{"compound": "amorphous Si61Al39 oxynitride with 33% N", "method": "an ML model of a learned potential", "volumetric mass density [g/cm^3]": 2.73}
{"compound": "P-4m2 Si3Ge(112) [diamond structure (110)] on P42/nmc ZrO2(101)", "method": "ML-r²SCAN+rVV10 with HSE06 band edges", "ΔE_v (film relative to the substrate) [eV]": 4.17}
{"compound": "Li₂PrCrFe₂Ge", "space_group": "P1̄, No. 2", "method": "ML-HSE06", "remark": "4f levels left out", "estimated E_gap [eV]": 0.00}
{"compound": "Ni(OH)Cl", "space_group": "Pnma", "system": "O vacancy, in the growth that favours it most", "method": "ML-r²SCAN+rVV10 with HSE06 band edges", "remark": "further charges may be stable", "defect formation energy with E_F halfway between the VBM and CBM [eV]": 2.05}
{"compound": "Bi₂Se₃(0001) covered by Ca₂Ge(011)", "method": "ML-r²SCAN+rVV10 with HSE06 band edges", "ΔE_v (film relative to the substrate) [eV]": 1.00}
{"compound": "RhGa on SiGe(001)", "method": "ML-r²SCAN with HSE06 band edges", "remark": "this method failed a lab check", "n-type SBH [eV]": 0.77}
{"compound": "FrPaAs₂", "space_group": "Pccn, No. 56", "method": "ML-r²SCAN+rVV10", "incompressibility [GPa]": 38.7}
{"compound": "glassy Zn₀.₄₁Zr₀.₃₆Si₀.₂₃O₁.₅₉", "method": "ML-r²SCAN+rVV10", "remark": "a learned potential made the glass", "formation energy E_f [eV/atom]": -2.80}
{"compound": "GeSb2Se4", "space_group": "R-3m", "system": "Se migration by the vacancy mechanism, charge: -2, path: the easiest", "method": "ML-r²SCAN+rVV10 on a learned potential's paths", "diffusion energy barrier [eV]": 0.84}
{"compound": "TlIn₄S₅Br", "space_group": "Pmn2₁, No. 31", "method": "ML-r²SCAN+U+rVV10", "remark": "without LO-TO splitting", "maximum zone-center phonon frequency (no LO-TO splitting) [cm⁻¹]": 339}
{"compound": "Br in Ni at 700 K", "method": "ML-r2SCAN", "free energy of grain boundary segregation [eV]": -1.25}
{"compound": "Ti₈Zn₇Ni₁₈C₄S₃", "space_group": "P6̄m2, No. 187", "method": "ML-r2SCAN", "incompressibility [GPa]": 174}